Estimated by a model fitted to DFT

fcc Pd (111)/orthorhombic InGaN2 (010) [wurtzite (10-10)] interface; ML-estimated r2SCAN+rVV10 (remark: this method failed a lab check: work of separation); W_sep 2.65 J m-2
cubic VN (100)/cubic LaSb (100) interface; ML-estimated r2SCAN+rVV10; W_sep 1.12 J m-2